README: all listed values are machine-learned estimates of what the stated method would give and should not be cited as calculations or measurements. Some random noise has been added.

Going by ML-predicted r2SCAN, the segregation energy per dopant atom for the Sb_Si substitutional defect at the Si(001) face beneath a layer of NbIr (remark: an idealized interface) should be -1.3 eV.
Evaluating the pair binding energy for the first-neighbour pair formed by Cr at an interstitial site and substitutional Ni on the La site in hexagonal La2O3 (remark: all defects neutral) with ML-predicted HSE06 gives 3.4 eV.
ML-predicted HSE06 puts the association energy (energy released on pairing, with all species neutral) for a single Co interstitial and H at an interstitial site in adjacent positions in the wurtzite GaN lattice at 1.7 eV.
In the case of a complex of N at a site normally held by O and Sc substituting for Cu at nearest-neighbour separation in Cu2O, the pair stabilization energy (energy saved by combining two neutral defects into a neutral complex) from ML-predicted HSE06 is 1.8 eV.
As for a substitutional B atom at the HfGe/SiGe(001) interface (remark: an idealized interface), the best-site segregation energy with ML-predicted r2SCAN comes out at -1.03 eV.
The defect binding energy (pair and separate parts all uncharged, positive means bound) that ML-predicted HSE06 assigns to the nearest-neighbour configuration of substitutional H on the Ge site and O on the Ge sublattice in Ge (Fd-3m) is 1.74 eV.
We consider In on the Al sublattice in the first coordination shell of interstitial Ag in θ-Al2O3 (remark: all defects neutral), for which the ML-predicted HSE06 defect-defect binding energy is 1.0 eV.
Density functional theory with ML-predicted r2SCAN+rVV10 puts the relaxed separation energy per unit area for Au(111) bonded to Si-ended X1 oxyorthosilicate-type La2SiO5(010) with 4.8e14 Cr atoms per square centimetre in between (remark: this method failed a lab check: a work of adhesion's change between two substrates) at 1.51 J/m2.
The value we adopt for the ML-predicted HSE06 binding energy (cost of moving the two defects far apart, all species neutral) of Al substituting for Mo directly beside the Y_Mo substitutional defect in monolayer MoS2 is 1.06 eV.
At the ML-predicted r2SCAN level, the segregation energy (negative when the best interface site is more stable than a site inside the semiconductor) for the Al_Si substitutional defect at the Sr/Si(111) interface (remark: an idealized interface) is about -1.6 eV.
As for an interface holding 3.5e14 atoms/cm² of N between Pt(111) and Ti-ended 211 MAX-type Ti2AlC(0001) (remark: this method has passed no lab check, and failed one on pairs that react), the relaxed work of separation with ML-predicted r2SCAN+rVV10 comes out at 4.22 J/m2.
For the O interstitial at the interface that Si(110) forms with ScRh3 (remark: an idealized interface), ML-predicted r2SCAN gives the segregation energy (minimum dopant energy over interface sites minus its energy within the semiconductor) as -0.4 eV.
Within the ML-predicted HSE06 approximation, the cumulative binding energy for a monovacancy with one P and two As substituted in its first shell in Si (remark: all defects neutral) takes the value 5.22 eV.
As for the first-neighbour pair formed by a single C interstitial and the W-on-Si substitution in SiGe, ordered as zinc blende (the real alloy is random), the defect-pair binding energy (all species neutral, positive for attraction) with ML-predicted HSE06 comes out at 2.2 eV.
ML-predicted HSE06 puts the total binding energy (neutral cluster relative to all its separate neutral parts, positive if bound) for a monovacancy with two Te and one Al substituted in its first shell in Ge at about 5.1 eV.
Within the ML-predicted r2SCAN approximation, the separation energy per unit area (after relaxation, impurity kept on the side that minimizes the energy) for a layer of Na(110) on a substrate of Sc2O3(110) (bixbyite structure) with F at an areal density of 11.0 nm^-2 sandwiched between them (remark: not checked against measurements) takes the value about 1.10 J/m2.
For the Ta(110)/WSi2(101) (molybdenum disilicide structure) stack with 1.4e15 C atoms per square centimetre between the layers (remark: not checked against measurements), we find the ML-predicted r2SCAN relaxed work of adhesion to be 1.70 J/m2.
